These calculated values have been blurred a little, so none is exact

| Compound | Case | Functional | Remark | (1+/1−) transition level above the valence band [eV] |
|---|---|---|---|---|
| ferroelectric orthorhombic hafnium dioxide | (F_O + Sr_Hf) complex | approximate DFT-HSE06 | the host may rearrange around F_O–Sr_Hf(+1) | 0.79 |